ML estimates (not simulated directly):

Task: estimate the ML-r2SCAN result for the Zn<sub>9</sub>Mn<sub>3</sub>B (10-10) surface in P6<sub>3</sub>/mmc, #194.
Answer: direction-averaged surface stress (tensile positive) 1.36 N/m

Task: estimate the ML-r2SCAN result for the Ag<sub>2</sub>LaBaO<sub>4</sub> (010) surface in Cmm2, #35.
Answer: direction-averaged surface stress (tensile positive) 0.70 N/m